Surrogate-model predictions

{"compound": "hexagonal Ti3Al(0001) deposited on hexagonal NbN(10-10)", "method": "ML-predicted r2SCAN+rVV10", "work of separation W_sep [J/m²]": 4.06}